Estimated by a model fitted to DFT

[estimated r2SCAN+rVV10] FePd (001) deposited on Ni₃Si (100): interfacial work of separation = 4.7 J m-2
[estimated r2SCAN+rVV10] NiGe (101) deposited on MnPd (110): interfacial work of separation = 2.9 J m-2
[estimated r2SCAN+rVV10] I4/mcm CuAl2(101) on P4/nmm InBi(001): interfacial work of separation = 0.8 J m-2
[estimated r2SCAN+rVV10] Pd₇Se₂ (001) deposited on HfGe₂ (010): interfacial work of separation = 3.1 J m-2
[estimated r2SCAN+rVV10] C2/m TiO(001) on P-3m1 CaZn2P2(10-11) (remark: this method failed a lab check: work of separation): interfacial work of separation = 1.4 J m-2
[estimated r2SCAN+rVV10] WSi₂ (001) deposited on Mo₃Te₄ (10-11): interfacial work of separation = 1.2 J m-2
[estimated r2SCAN+rVV10] I4/mmm In(110) on P21/c TaON(100) (remark: this method failed a lab check: work of separation): interfacial work of separation = 0.7 J m-2
[estimated r2SCAN+rVV10] Pd₁₆S₇ (110) deposited on SiC (110) (F-43m) (remark: this method failed a lab check: work of separation): interfacial work of separation = 3.1 J m-2
[estimated r2SCAN+rVV10] WSi₂ (001) deposited on ZrB₁₂ (100): interfacial work of separation = 3.3 J m-2
[estimated r2SCAN+rVV10] F-43m YPtSb(110) on Pnma LaScO3(001): interfacial work of separation = 1.2 J m-2
[estimated r2SCAN+rVV10] Pd₂Si (11-21) deposited on Hf₃Si₂ (110): interfacial work of separation = 3.9 J m-2
[estimated r2SCAN+rVV10] Sr₃P₂O₈ (0001) deposited on Ba₄Sb₂O (101): interfacial work of separation = 0.9 J m-2